Machine-learning estimates, not calculations

surrogate r2SCAN+rVV10 predicts that P63mc CdSe(11-20) on I-42d CuGaSe2(101) has a work of separation of 0.4 J/m². surrogate r2SCAN+rVV10 gives a film of Li(110) on BaF2(111) (remark: this method failed a lab check: a work of adhesion's change between two substrates) a work of separation of 0.6 J/m². surrogate r2SCAN+rVV10 gives Fd-3m ZrW2(100) on Pm-3m ErMg(100) a work of separation of 3.9 J/m². surrogate r2SCAN+rVV10 gives AgScO2(01-12) on top of HgCdTe2(001) [zincblende (100)] a work of separation of 0.5 J/m². surrogate r2SCAN+rVV10 predicts that Ta4N5(100) on top of PdSi(111) has a work of separation of 2.3 J/m². surrogate r2SCAN+rVV10 gives SnSe(010) (Cmcm) on top of InI(010) a work of separation of 0.4 J/m². surrogate r2SCAN+rVV10 predicts that TaB(010) on top of Zr(0001) has a work of separation of 5.1 J/m². surrogate r2SCAN+rVV10 gives Fm-3m Ir(111) on Pbcn Mo2C(010) a work of separation of 5.4 J/m². surrogate r2SCAN+rVV10 predicts that LiGa(111) on top of LaMg(111) has a work of separation of 1.5 J/m². surrogate r2SCAN+rVV10 predicts that Na3AgO2(110) on top of ZnGa2O4(100) has a work of separation of 2.2 J/m². surrogate r2SCAN+rVV10 predicts that LiPb(10-11) on top of NiSb2(010) has a work of separation of 1.2 J/m². surrogate r2SCAN+rVV10 gives a film of Y(0001) on NbSi2(0001) (remark: this method has passed no lab check, and failed one on pairs that react) a work of separation of 3.2 J/m².